Crystal; Functional; Remark; n-type barrier height [eV]
TaC (100)/YNbO4 (22-1) interface; ML-r²SCAN+rVV10 with HSE06 band edges; this method failed a lab check; 0.93
AuSn4 (001)/LiRhO2 (10-14) interface; ML-r²SCAN+rVV10 with HSE06 band edges; this method failed a lab check; 1.82
Ta (100)/BaAl2O4 (0001) interface; ML-r²SCAN+rVV10 with HSE06 band edges; this method failed a lab check; 0.94
Fe (110)/MgO (100) interface; ML-r²SCAN+rVV10 with HSE06 band edges; this method failed a lab check; 3.20
MgAu (110)/c-BN (111)B interface; ML-r²SCAN+rVV10 with HSE06 band edges; this method failed a lab check; 3.71
PtTe2 (0001)/K2O (111) interface; ML-r²SCAN+rVV10 with HSE06 band edges; this method failed a lab check; 2.51
hexagonal Co (10-10)/rhombohedral BaTiO3 (11-20) interface; ML-r²SCAN+rVV10 with HSE06 band edges; this method failed a lab check; 0.26
TaSe3 (001)/InF3 (0001) interface; ML-r²SCAN+rVV10 with HSE06 band edges; this method failed a lab check; 1.29
Pt (100)/MgCN2 (01-12) interface; ML-r²SCAN+rVV10 with HSE06 band edges; this method failed a lab check; 3.14
NbAs (001)/Ca4As2O (101) interface; ML-r²SCAN+rVV10 with HSE06 band edges; this method failed a lab check; 0.28
FeAl6 (111)/Rb2Te (111) interface; ML-r²SCAN+rVV10 with HSE06 band edges; this method failed a lab check; 0.58
TaMoN (001)/Cu2ZnSiTe4 (001) interface; ML-r²SCAN+rVV10 with HSE06 band edges; this method failed a lab check; 0.15
W2C (101)/GaPO4 (10-12) interface, coincidence cell 3; ML-r²SCAN+rVV10 with HSE06 band edges; this method failed a lab check; 2.21
ZrNi3 (0001)/AlGaAs2 (100) [zincblende (110)] interface; ML-r²SCAN+rVV10 with HSE06 band edges; this method failed a lab check; 0.75
HoHg (110)/K2O (111) interface; ML-r²SCAN+rVV10 with HSE06 band edges; "this method failed a lab check; 4f levels left out"; 2.19
Zr (0001)/tetragonal GeO2 (100) interface; ML-r²SCAN+rVV10 with HSE06 band edges; this method failed a lab check; -0.23
NiAs (10-10)/tetragonal GeO2 (110) interface; ML-r²SCAN+rVV10 with HSE06 band edges; this method failed a lab check; 0.39
Pm-3m NiAl(110) on Fd-3m MgSc2S4(110); ML-r²SCAN+rVV10 with HSE06 band edges; this method failed a lab check; 0.35
δ-NbN (100)/TiO2 (100) [P42/mnm] interface; ML-r²SCAN+rVV10 with HSE06 band edges; this method failed a lab check; 0.44
Pr (0001)/hexagonal CdSe (0001)A interface; ML-r²SCAN+rVV10 with HSE06 band edges; "this method failed a lab check; 4f levels left out"; -0.22
Pnma Fe3C(010) on I41/amd YVO4(100); ML-r²SCAN+rVV10 with HSE06 band edges; this method failed a lab check; 0.48
Ta3Al2C (100)/BaMg2P2 (0001) interface; ML-r²SCAN+rVV10 with HSE06 band edges; this method failed a lab check; 0.23
Pm-3m AuZn(100) on Pnnm Bi2O2S(021); ML-r²SCAN+rVV10 with HSE06 band edges; this method failed a lab check; -0.54
P63/mmc Nb2AlC(0001) on P3121 BiPO4(10-10); ML-r²SCAN+rVV10 with HSE06 band edges; this method failed a lab check; 2.00
SiTe2 (01-11)/InGaN2 (010) [wurtzite (10-10)] interface; ML-r²SCAN+rVV10 with HSE06 band edges; this method failed a lab check; 0.03
HfSiS (001)/hexagonal CdS (10-10) interface; ML-r²SCAN+rVV10 with HSE06 band edges; this method failed a lab check; 0.50
ZrGe (110)/HoNiSb (110) interface; ML-r²SCAN+rVV10 with HSE06 band edges; "this method failed a lab check; 4f levels left out"; 0.18
W2B (001)/AgGaS2 (101) interface; ML-r²SCAN+rVV10 with HSE06 band edges; this method failed a lab check; 0.74
NbSe2 (0001)/RbBr (100) interface; ML-r²SCAN+rVV10 with HSE06 band edges; this method failed a lab check; 4.27
LuMg (100)/Cs2TeCl6 (100) interface; ML-r²SCAN+rVV10 with HSE06 band edges; this method failed a lab check; 1.24
SrTl (111)/In4Sn3O12 (001) interface; ML-r²SCAN+rVV10 with HSE06 band edges; this method failed a lab check; -0.62
W5Si3 (100)/Y2Ti2O7 (100) interface; ML-r²SCAN+rVV10 with HSE06 band edges; this method failed a lab check; 0.64